Surrogate-model predictions

We ran ML-estimated r²SCAN+rVV10 on orthorhombic Ga(111)/cubic Co(100) and found that its interfacial work of separation is 3.54 J/m2.
When cubic MgSc2S4(110)/trigonal Mg3Nb6O11(11-20) is calculated with ML-estimated r²SCAN+rVV10, the interfacial work of separation is 2.09 J/m2.
When rhombohedral NaTmS2(10-14)/cubic MgIn2S4(100) is calculated with ML-estimated r²SCAN+rVV10, the interfacial work of separation is 0.57 J/m2.
We ran ML-estimated r²SCAN+rVV10 on Fm-3m ZrB12(100) on Fm-3m LiCl(100) (remark: this method failed a lab check: work of separation) and found that its interfacial work of separation is 0.48 J/m2.
We ran ML-estimated r²SCAN+rVV10 on Pm-3m CsHgF3(110) on P42/mnm MgF2(110) and found that its interfacial work of separation is 1.06 J/m2.
We ran ML-estimated r²SCAN+rVV10 on hexagonal CoSn(0001)/hexagonal YCu5(0001) and found that its interfacial work of separation is 3.42 J/m2.
When tetragonal MnIr(112)/cubic ScB12(110) is calculated with ML-estimated r²SCAN+rVV10, the interfacial work of separation is 4.64 J/m2.
When hexagonal Mg(10-11)/tetragonal AgAlTe2(101) is calculated with ML-estimated r²SCAN+rVV10 (remark: this method failed a lab check: work of separation), the interfacial work of separation is 1.06 J/m2.
When hexagonal Mg(10-10)/hexagonal Zn(0001) is calculated with ML-estimated r²SCAN+rVV10, the interfacial work of separation is 1.32 J/m2.
We ran ML-estimated r²SCAN+rVV10 on Au(001)/YAlO3(100) (remark: this method failed a lab check: a work of adhesion's change between two substrates) and found that its interfacial work of separation is 1.01 J/m2.
We ran ML-estimated r²SCAN+rVV10 on I-42d ZnSnP2(110) on P-43m Cu3TaSe4(110) and found that its interfacial work of separation is 0.84 J/m2.
When Pm-3m Cu3Au(111) on P63/mmc Pt2B(10-10) is calculated with ML-estimated r²SCAN+rVV10, the interfacial work of separation is 2.88 J/m2.
When tetragonal CoPt(001)/cubic Cu3TaSe4(100) is calculated with ML-estimated r²SCAN+rVV10 (remark: this method failed a lab check: work of separation), the interfacial work of separation is 1.87 J/m2.
We ran ML-estimated r²SCAN+rVV10 on P6/mmm LaCu2(10-11) on P63/mmc BN(0001) (remark: this method failed a lab check: work of separation) and found that its interfacial work of separation is 0.39 J/m2.
We ran ML-estimated r²SCAN+rVV10 on Pnma PtSi(100) on Pnma GdGaO3(110) (remark: this method failed a lab check: work of separation) and found that its interfacial work of separation is 1.55 J/m2.
We ran ML-estimated r²SCAN+rVV10 on tetragonal Ba4Sb2O(001)/tetragonal Ag2ZnSnS4(001) and found that its interfacial work of separation is 1.37 J/m2.
We ran ML-estimated r²SCAN+rVV10 on CuZn(110) on Ta2O5(100) (B-type pentoxide structure) (remark: this method failed a lab check: a work of adhesion's change between two substrates) and found that its interfacial work of separation is 0.75 J/m2.
When Fm-3m LuS(100) on I41/a SrMoO4(001) is calculated with ML-estimated r²SCAN+rVV10 (remark: this method failed a lab check: work of separation), the interfacial work of separation is 1.5 J/m2.
When I4/mmm WSi2(110) on Fm-3m NbN(100) is calculated with ML-estimated r²SCAN+rVV10, the interfacial work of separation is 2.79 J/m2.
When Fm-3m Al(100) on Pm-3m HfRu(100) is calculated with ML-estimated r²SCAN+rVV10, the interfacial work of separation is 5.11 J/m2.
When P6/mmm YCo5(0001) on Fm-3m Au(100) is calculated with ML-estimated r²SCAN+rVV10, the interfacial work of separation is 3.29 J/m2.
When hexagonal PtSn(10-10)/hexagonal Cr2AlC(10-10) is calculated with ML-estimated r²SCAN+rVV10, the interfacial work of separation is 1.65 J/m2.
We ran ML-estimated r²SCAN+rVV10 on cubic Cu(100)/monoclinic MnPS3(001) (remark: this method failed a lab check: work of separation) and found that its interfacial work of separation is 0.77 J/m2.
When cubic MgPd(100)/tetragonal TeO2(101) is calculated with ML-estimated r²SCAN+rVV10 (remark: this method failed a lab check: work of separation), the interfacial work of separation is 2.33 J/m2.